Neural-network predictions for real and hypothetical materials:

Calculations on LuK3F6 (space group I41cd) with ML-r2SCAN shifted to the HSE06 gap yield an estimated onset–gap separation (E_onset − E_gap) of 0.672 eV.
With ML-r2SCAN+U shifted to the HSE06 gap, we obtain for Ni2O(SeO4) (space group I41/amd) an estimated onset–gap separation (E_onset − E_gap) of 0.613 eV.
Calculations on Hg6Sr9SbBr26Cl (space group P1) with ML-r2SCAN+rVV10 shifted to the HSE06 gap yield an estimated onset–gap separation (E_onset − E_gap) of 0.230 eV.
Calculations on Zn2Hg2OF6 (space group Fd-3m) with ML-r2SCAN shifted to the HSE06 gap yield an estimated onset–gap separation (E_onset − E_gap) of 1.242 eV.
With ML-r2SCAN+rVV10 shifted to the HSE06 gap, we obtain for C9H10N4O3 (space group P-1) an estimated onset–gap separation (E_onset − E_gap) of 0.058 eV.
Calculations on ZrMgN2 (space group P63/mmc) with ML-r2SCAN shifted to the HSE06 gap yield an estimated onset–gap separation (E_onset − E_gap) of 1.110 eV.
With ML-r2SCAN+rVV10 shifted to the HSE06 gap, we obtain for TeH3LiO3 (space group Pna21) an estimated onset–gap separation (E_onset − E_gap) of 0.128 eV.
Calculations on BeCuP4H8C8 (space group P21/c) with ML-r2SCAN+rVV10 shifted to the HSE06 gap yield an estimated onset–gap separation (E_onset − E_gap) of 0.134 eV.
With ML-r2SCAN shifted to the HSE06 gap, we obtain for In2Sr6O11 (space group P1) an estimated onset–gap separation (E_onset − E_gap) of 0.184 eV.
Calculations on Rb2KCl3 (space group Immm) with ML-r2SCAN shifted to the HSE06 gap + spin-orbit coupling yield an estimated onset–gap separation (E_onset − E_gap) of 0.055 eV.
Calculations on Ge11H8FVO (space group P-1) with ML-r2SCAN+rVV10 shifted to the HSE06 gap yield an estimated onset–gap separation (E_onset − E_gap) of 0.156 eV.
With ML-r2SCAN shifted to the HSE06 gap, we obtain for Rb3AsF6 (space group R3) an estimated onset–gap separation (E_onset − E_gap) of 0.039 eV.
With ML-r2SCAN+rVV10 shifted to the HSE06 gap, we obtain for SrXe3F18V2 (space group C2/m) an estimated onset–gap separation (E_onset − E_gap) of 0.370 eV.
With ML-r2SCAN shifted to the HSE06 gap, we obtain for CaSiGe3O9 (space group C2) an estimated onset–gap separation (E_onset − E_gap) of 0.233 eV.
With ML-r2SCAN shifted to the HSE06 gap, we obtain for PtNa2Cs2O4 (space group P21/c) an estimated onset–gap separation (E_onset − E_gap) of 0.027 eV.
Calculations on Rb6Po2O (space group P-3m1) with ML-r2SCAN+rVV10 shifted to the HSE06 gap yield an estimated onset–gap separation (E_onset − E_gap) of 0.077 eV.
Calculations on Bi3AlSe6 (space group Cc) with ML-r2SCAN+rVV10 shifted to the HSE06 gap yield an estimated onset–gap separation (E_onset − E_gap) of 0.230 eV.
Calculations on GdNaGeS4 (space group P21) with ML-r2SCAN shifted to the HSE06 gap yield an estimated onset–gap separation (E_onset − E_gap) of 0.188 eV.
Calculations on C12H12N2OS (space group P21) with ML-r2SCAN+rVV10 shifted to the HSE06 gap yield an estimated onset–gap separation (E_onset − E_gap) of 0.047 eV.
Calculations on LaGaB2O6 (space group I4/m) with ML-r2SCAN shifted to the HSE06 gap yield an estimated onset–gap separation (E_onset − E_gap) of 0.253 eV.
Calculations on Sc2LiO2N (space group P-3m1) with ML-r2SCAN+rVV10 shifted to the HSE06 gap yield an estimated onset–gap separation (E_onset − E_gap) of 0.719 eV.
With ML-r2SCAN+U shifted to the HSE06 gap, we obtain for AlCeRb2Te4O12 (space group C2/c) an estimated onset–gap separation (E_onset − E_gap) of 0.621 eV.
With ML-r2SCAN+rVV10 shifted to the HSE06 gap, we obtain for ScRb4GeAs3S9 (space group P2) an estimated onset–gap separation (E_onset − E_gap) of 0.136 eV.
Calculations on RbCuZrSe3 (space group P21/m) with ML-r2SCAN+rVV10 shifted to the HSE06 gap yield an estimated onset–gap separation (E_onset − E_gap) of 0.423 eV.